Surrogate-model predictions

Formula, Symmetry, Case, Method, Result
zincite (ZnO), -, complex of an Ag_Zn substitution and a carbon atom at an interstitial site, surrogate HSE06, complex binding energy for total charge +2 0.8 eV
4H-SiC, P63mc, W substituting for Si beside As on the Si site, estimated HSE06, binding energy when E_F lies at the valence band's top -0.94 eV